Estimates, from a fitted model

Columns: ML-estimated energy gap [eV]; ML-estimated Debye θ [K]; ML-estimated total thermal conductivity [W/m·K]; ML-estimated melting temperature T_m [kelvins]
In0.15AgAs0.85PbS3: 1.8 176 0.332 840
P-62m Cs3V3(BO6)2: 2.7 312 1.72 1100
Cs2AgBiI0.2Br5.8: 2.2 135 0.325 810
EuIr4Ga2Ge4: 0.29 281 2.93 1600
AsBiMnO5: 2.7 309 1.85 1300
Hf2Ho3O30P8Rb3: 6.6 394 1.99 1700
BaSe2Zn: 2.7 226 1.06 1500
InMg2SmTe5: 1.3 192 0.81 1200
AlBaFeO4: 3.3 394 3.30 1800
Bi9LiPbSe6Te9: 0.29 158 0.62 890
BN0.4P0.6: 2.3 1077 64 1900
MnEuGeS4: 2.3 261 1.44 1300
Ba8Hf2Se12.87S0.13: 1.8 196 0.53 1800
Sr0.9Ba0.1S: 4.1 309 4.56 2300
Rb3Li4Ga7O14: 5.1 425 4.09 1600
Mn3.96Cd0.04Bi2Br3: 1.4 147 1.14 920
Sr2La0.75Y0.25TaO6: 4.7 399 1.74 2500
tetragonal Bi0.65Y0.35VO4 (I41/amd): 2.6 346 2.48 1500
Lu0.6Dy0.4VO4: 3.6 407 6.5 2000
AlCdLiSe3: 3.1 234 1.83 1200
ZrS1.65Se0.35: 1.6 262 5.7 1600
F-43m SiIrSb: 1.1 336 14.4 1600
Ge2Rb2Se6Zn: 2.2 170 0.72 930
Tb0.92K2Eu0.08AgCl6: 3.6 185 0.60 850
KSr2ScV2O9: 3.2 426 2.06 1700
F2Mg2O3Se: 5.9 492 3.03 1300
ZnGaBO4: 4.6 557 5.9 1600
VCuN2: 0.8 475 12.4 1600
AgF3Sr: 4.7 267 1.19 1100
Na1.9Ag0.1CdGe2Se6: 2.3 176 0.75 830
AlErS3: 3.2 308 1.54 1400
Cr2InO6P: 2.1 433 3.31 1600